Machine-learning estimates, not calculations

Within ML-predicted HSE06 hybrid DFT, the (Va_Hf–Y_Hf) defect complex in monoclinic HfO2 (#14) is found to have a pairing energy (neutral defects, positive = bound) of 0.96 eV.